Properties predicted by machine learning for known or invented materials (not first-principles results):

Task: estimate the ML model of the study of a defect (r2SCAN, against HSE06's band edges) result for a v$_\text{Cd}$ center in Ba$_4$Tb$_2$Cd$_3$S$_{10}$ (space group Cmc2$_1$, orthorhombic) (remark: further charges may be stable).
Answer: defect's formation energy in mid-gap, under the growth that favours it 0.8 eV